README: all listed values are machine-learned estimates of what the stated method would give and should not be cited as calculations or measurements. Some random noise has been added.

Estimated complex binding energy (sum of the two neutral formation energies minus that of the neutral pair) for the nearest-neighbour pair of the Hf-on-Ge substitution and O at an interstitial site in SiGe (ML-predicted HSE06): 2.0 eV.
Using ML-predicted HSE06, we find that the pairwise binding energy for the 1NN complex of N occupying one Ge site with the Sb_Ge substitutional defect in Ge (remark: all defects neutral) is 1.4 eV.
The ML-predicted HSE06 value of the pair binding strength (energy by which the neutral pair lies below its separate neutral constituents) for Li at a site normally held by Ge in the first coordination shell of the F_Si substitutional defect in SiGe, ordered as zinc blende (the real alloy is random) is about 3.4 eV.
Our ML-predicted HSE06 estimate of the association energy (energy released on pairing, with all species neutral) for a complex of one Co atom in an interstitial position and Mo substituting for Ge at nearest-neighbour separation in germanium is 1.7 eV.
Checked the ML-predicted HSE06 binding energy of the added interstitial for the Ta interstitial bound to a vacancy whose nearest neighbours include four In in Ge (Fd-3m) (remark: all defects neutral) and got 1.6 eV.
The defect-pair binding energy that ML-predicted HSE06 assigns to a defect pair in germanium with Ga on a host lattice site next to Re on the Ge sublattice (remark: all defects neutral) is about 0.2 eV.
For silicon containing Al on a host lattice site and Al substituting for Si as nearest neighbours, the ML-predicted HSE06 binding energy (energy released when two neutral defects form a neutral pair) is 0.3 eV.
Note that the ML-predicted HSE06 pair binding energy for a complex of Pt occupying one Ge site and the Se_Si substitutional defect at nearest-neighbour separation in SiGe, ordered as zinc blende (the real alloy is random) (remark: all defects neutral) is 2.1 eV.
As for Li occupying one Ge site with a single Zr interstitial as its nearest neighbour in Ge, the pairing energy (isolated neutral defects minus neutral pair, positive if bound) with ML-predicted HSE06 comes out at 2.6 eV.
Note on one Mg atom in place of a host Ge atom as a nearest neighbour of Pt at an interstitial site in SiGe (F-43m): neutral-pair binding energy (positive when the pair is more stable than its separate neutral parts) with ML-predicted HSE06 is about 3.4 eV.
Entry for Ca at a site normally held by Ge next to a substitutional Zn atom in Ge (Fd-3m): ML-predicted HSE06 pair binding energy (energy of the isolated neutral defects minus that of the neutral pair) = 1.29 eV.
ML-predicted HSE06 puts the pairing energy (isolated neutral defects minus neutral pair, positive if bound) for the nearest-neighbour pair of the Sn_Ge substitutional defect and a single Cr interstitial in germanium at 0.6 eV.
Estimated pair binding energy (energy of the isolated neutral defects minus that of the neutral pair) for the nearest-neighbour configuration of Bi on the Ge sublattice and the Cl-on-Ge substitution in germanium (ML-predicted HSE06): 1.1 eV.
As for the first-neighbour pair formed by the Pt_i defect and the S interstitial in SiGe (F-43m) (remark: all defects neutral), the defect-defect binding energy with ML-predicted HSE06 comes out at 0.84 eV.
Q: What is the ML-predicted HSE06 interstitial binding energy (relative to the existing neutral cluster and a distant neutral interstitial, positive if bound) for an extra Nb atom between lattice sites added to a vacancy with three Se on neighbouring lattice sites in Si (Fd-3m)? A: about 1.5 eV.
Q: What is the ML-predicted HSE06 total binding energy (neutral cluster relative to all its separate neutral parts, positive if bound) for the dopant-decorated vacancy ZnGe3V in silicon? A: 3.13 eV.
This section concerns a pair of adjacent defects in Si comprising the Re_Si substitutional defect and a single vanadium interstitial, whose defect-pair binding energy (all species neutral, positive for attraction) in ML-predicted HSE06 is about 2.3 eV.
[ML-predicted HSE06] The neutral-interstitial binding energy for silicon containing interstitial Hf attached to a dopant-vacancy complex of composition As4V is 1.56 eV.
